Calculated results with some random noise added

| compound | space group | system | method | remark | pair binding energy (N_C(+1) + N_i(0) → N_C–N_i(+1)) [eV] |
|---|---|---|---|---|---|
| 4H-SiC | P63mc | N atom at an interstitial site beside N on the C site | approximate HSE06 | N_i can rearrange into a lower defect | 0.45 |